These calculated values have been blurred a little, so none is exact

Compound	Symmetry	System	Functional	Remark	Result
zirconium orthosilicate	I41/amd	V(Zr)-H(i)	approximate HSE06	v_Zr(-4) may not be converged	complex binding energy (Fermi level in the middle of the gap, > 0 is attractive) 3.02 eV
α-quartz GeO2	P3121	P on Ge's site next to interstitial H	approximate HSE06	-	complex binding energy (P(Ge)^• + H(i)^• -> (P(Ge)–H(i))^••, > 0 is attractive) -0.54 eV
zinc blende gallium(III) phosphide	-	V(Ga)-V(P)	approximate HSE06	v_Ga can rearrange into a lower defect; v_P can rearrange into a lower defect	complex binding energy (Fermi level at the valence band maximum, > 0 is attractive) 1.82 eV
ordered Hf0.5Zr0.5O2	Pc	La(Zr)-Ti(Hf), chemically ordered alloy	approximate HSE06	-	complex binding energy (neutral defects, > 0 is attractive) 0.11 eV
alpha-SnO	P4/nmm	N on O's site next to a vacancy of Sn	approximate HSE06	-	complex binding energy (neutral defects, > 0 is attractive) -0.8 eV
beta-gallium(III) oxide	-	Be(Ga)-V(O)	approximate HSE06	-	complex binding energy (neutral defects, > 0 is attractive) 2.16 eV
diamond-cubic Ge	Fd-3m	As on Ge's site next to Sn on Ge's site	approximate HSE06	-	complex binding energy (As(Ge)^• + Sn(Ge)^× -> (As(Ge)–Sn(Ge))^•, > 0 is attractive) 0.2 eV
zincite (zinc(II) oxide)	-	V(Zn)-V(Zn)	approximate HSE06	v_Zn–v_Zn(-4) may not be converged	complex binding energy (V(Zn)′′ + V(Zn)′′ -> (V(Zn)–V(Zn))′′′′, > 0 is attractive) -1.53 eV
4H-silicon carbide	-	Al(Si)-Sc(Si)	approximate HSE06	-	complex binding energy (Al(Si)′ + Sc(Si)′ -> (Al(Si)–Sc(Si))′′, > 0 is attractive) -0.33 eV
rutile stannic oxide	P42/mnm	Ta(Sn)-V(O)	approximate HSE06	-	complex binding energy (neutral defects, > 0 is attractive) -0.58 eV
HfO2	Pca21	Zr on Hf's site next to a vacancy of Hf	approximate HSE06	Zr_Hf–v_Hf can rearrange into a lower defect; v_Hf can rearrange into a lower defect	complex binding energy (Zr(Hf)^× + V(Hf)′′ -> (Zr(Hf)–V(Hf))′′, > 0 is attractive) 0.14 eV
cubic yttria	Ia-3	F(O)-Si(Y)	approximate HSE06	-	complex binding energy (F(O)^• + Si(Y)^•• -> (F(O)–Si(Y))^•••, > 0 is attractive) 0.17 eV